# Surrogate-model predictions (not first-principles results)

orthorhombic CH3KN2O in Pbca; ML-r²SCAN+rVV10; B0: 26.8 GPa
monoclinic CaBe3Mn4O12 in Cc; ML-r²SCAN+U (remark: without LO-TO splitting); highest-frequency Γ mode without LO–TO splitting: 894 cm-1
Cs4SnO4 in Fddd; ML-HSE06 hybrid DFT; estimated bandgap energy: 3.91 eV
amorphous SiO2/HfO2 stack with an oxide layer whose cations are 75% holmium and 25% gallium; ML-r2SCAN meta-GGA (remark: a learned potential made the glass; this method failed a lab check; the HfO2 is largely crystalline); ΔVt: -0.265 V